Learned estimates of DFT results (not first-principles results):

Calculations on melt-quenched amorphous Fe74B7P19 with ML-r2SCAN (remark: a learned potential made the glass) yield an energy of formation of -0.10 eV per atom.
With ML-r2SCAN, we obtain for RuAsP (space group Pmn21, No. 31) (at 300 K) a lattice thermal conductivity without isotope scattering of 35 W/m·K.
Calculations on a film of Lu2O3(100) on Ge(100) with ML-r2SCAN+rVV10 (remark: this method failed a lab check) yield a W_sep of 1.42 J/m^2.
Calculations on AlTaO4(001) (space group C2/m, No. 12) (from the bulk band edges) with ML-r2SCAN yield a valence band maximum below the vacuum level of 7.47 eV.
Calculations on TlCeV2O8 (space group C2/m) with ML-r2SCAN+U yield an electron effective mass of 5.0 m_e.
Calculations on CaIrO3-type NaMgF3(130) (from the bulk band edges) with ML-HSE06 yield a valence band maximum below the vacuum level of 8.93 eV.
With ML-r2SCAN+rVV10, we obtain for SnNpSe2 (space group P-6m2) an estimated VBM–CBM gap of 0.00 eV.
With ML-HSE06, we obtain for a substitutional N impurity at the Se site in In2GeSe (space group I-42d, No. 122) (remark: further charges may be stable) a transition level ε(0/-) measured from the VBM of 0.03 eV.
With ML-r2SCAN+rVV10, we obtain for Pnma BaCO3(001) on Pnna BiTaO4(110) (remark: this method failed a lab check) a W_sep of 0.73 J/m^2.
With ML-HSE06 on a learned potential's paths, we obtain for N vacancy diffusion in Li4MgZr3N6 (space group R-3m, No. 166) (ion charge: -3, path: the easiest) a migration energy barrier of 2.05 eV.
With ML-r2SCAN, we obtain for CaPbZrTiO6(010) (space group P21, No. 4) a valence band maximum below the vacuum level of 5.97 eV.
Calculations on K in Au at 550 K with ML-r2SCAN yield a grain-boundary segregation free energy ΔG_seg of -0.98 eV.
Calculations on glassy (Al2O3)0.415(B2O3)0.211(SiO2)0.374 with ML-r2SCAN with HSE06's shift (remark: a learned potential made the glass; this method failed a lab check) yield an estimated Tauc optical gap of 6.51 eV.
With ML-r2SCAN, we obtain for TiSn4Ge3O12 (space group I-42d, No. 122) (at 300 K) a lattice thermal conductivity without isotope scattering of 1.40 W/m·K.
Calculations on a film of Ag2ZnSnS4(001) on AlInN2(010) [wurtzite (10-10)] with ML-r2SCAN+rVV10 (remark: this method failed a lab check) yield a W_sep of 1.17 J/m^2.
With ML-r2SCAN, we obtain for SiNb12N(110) (space group I4/mmm, No. 139) an electron work function of 4.31 eV.
Calculations on a film of CaGeN2(001) on SnO2(100) with ML-r2SCAN+rVV10 (remark: this method failed a lab check) yield a W_sep of 2.34 J/m^2.
Calculations on Sc2Ir5Sn (space group Pbam, No. 55) with ML-HSE06 yield an estimated VBM–CBM gap of 0.00 eV.
Calculations on Na2PdTeO6(10-12) (space group P-31c, No. 163) (from the bulk band edges) with ML-r2SCAN yield a valence band maximum below the vacuum level of 6.81 eV.
With ML-r2SCAN, we obtain for the neutral N vacancy in Sr4NpN5 (space group I4, No. 79) (N-rich) a defect formation enthalpy ΔH_f of 1.32 eV.
With ML-r2SCAN, we obtain for Y3Mg3Rh2Ag (space group C2/c) a heat of formation of -0.51 eV per atom.
With ML-r2SCAN, we obtain for Ta5Mo4Ir(212) (space group P4/mmm, No. 123) an electron work function of 4.12 eV.
With ML-r2SCAN+rVV10 with HSE06 band edges, we obtain for K2PtS2(011) deposited on MgMoO4(110) a valence-band edge of the film above that of the substrate of 3.49 eV.
Calculations on VCoS4 (2L) with ML-r2SCAN+rVV10 (remark: this method failed a lab check) yield a work of separation W_sep of 0.377 J/m^2.
With ML-HSE06 + SOC, we obtain for GaAs0.0625Sb0.9375/In0.4375Al0.5625As on GaSb(001) (remark: this method failed a lab check) a valence-band edge of the first layer above that of the second layer of 0.69 eV.
Calculations on a BaAg2(112) contact on ZnO(10-10) with ML-r2SCAN+rVV10 with HSE06 band edges (remark: this method failed a lab check) yield an n-SBH of -0.14 eV.
Calculations on the dilute limit of Rh doping in fcc Pd with ML-r2SCAN yield an impurity solution energy relative to its pure element of 0.22 eV.
Calculations on a substitutional Al impurity at the Si site in wurtz-stannite Ag2ZnSiS4 (in the growth that favours it most) with ML-r2SCAN with HSE06 band edges (remark: further charges may be stable) yield a defect formation energy E^f for a mid-gap Fermi level of -0.09 eV.
Calculations on Mn6Cr3Ni3As8Se16 (space group Cm, No. 8) with ML-PBEsol + SOC yield an electron-phonon resistivity at 300 K of 123 μΩ·cm.
With ML-r2SCAN, we obtain for NaTaAlGaB2O9 (space group Cc, No. 9) an electron effective mass of 2.47 m_e.
With ML-r2SCAN+rVV10, we obtain for Li11ZrU7Cl28O12 (space group Cmce, No. 64) an estimated VBM–CBM gap of 0.82 eV.
With ML-r2SCAN+rVV10 with HSE06 band edges, we obtain for the Rh(111)/Al2O3(01−12) (corundum type) interface an n-SBH of 4.49 eV.